Estimates, from a fitted model

For each compound: ML-estimated mean atomic volume [Å³]; ML-estimated ΔH_f [eV/atom]; ML-estimated Debye temperature [K]; ML-estimated bulk modulus [GPa]; ML-estimated thermal conductivity [W m⁻¹ K⁻¹]
Ba3H2Cl4 = 26 -2.22 220 34 1.68
Mo4Zr16N14O13 = 11.7 -2.37 530 230 6.0
MgSr3P2O9 = 12.7 -3.25 510 100 2.16
Cs3Re3S3.9Se0.1I4 = 36 -0.92 110 14 0.64
AgNiVO4 = 11.8 -1.63 380 100 1.88
CoCsPHO5 = 13.9 -1.98 310 41 1.75
NaK3W2O9 = 16.7 -2.29 270 36 1.55
Al4K14O13 [P21/c] = 18.0 -2.24 340 45 1.62
Gd3Li2 = 30 -0.02 180 27 5.8
Au4Al7 = 17.9 -0.40 300 120 88
KH5C5 = 11.1 -0.04 280 11 2.57
Cs3Sb7 = 44 -0.37 120 12 0.75
Tm3Ni0.06InN0.94 = 21 -1.09 300 100 19.3
SrAsO3 = 15.1 -2.39 360 72 2.03
Fe10Ti2Lu = 13.4 -0.17 400 150 13.0
As4S3I2 = 29 -0.16 150 14 1.08
HgAgSCl = 24 -0.43 120 26 0.344
Bi4Fe3NdO12 = 13.4 -1.77 320 100 1.97
Ce2Te6Br2O15 = 17.3 -1.78 250 40 1.38
Ag3Lu2RbTe5 = 30 -0.92 160 36 0.62
Ba3Zn2Si3O12 = 14.6 -3.05 400 90 2.30
Cr5RbO8 = 11.1 -2.32 540 170 4.79
B8Os11 [Pbam] = 10.8 -0.18 400 370 23.8
AgRbN2O4 = 16.5 -0.57 180 19 0.91
MgTe4H12S2N2O6 = 13.5 -0.69 230 19 0.84
NH4FeSe2O8 = 11.4 -0.94 320 36 1.68
CsH4CN3 [Pnma] = 11.3 -0.28 270 23 1.46
Eu0.7Ce0.3 [Im-3m] = 45 -0.06 120 13 1.59
InMnBa = 30 -0.27 160 30 1.45
NaSO3 = 13.4 -1.82 350 29 1.75
SbRbSi3O9 = 14.2 -2.66 490 80 2.62
PdAg2S15 = 24 -0.07 190 16 1.50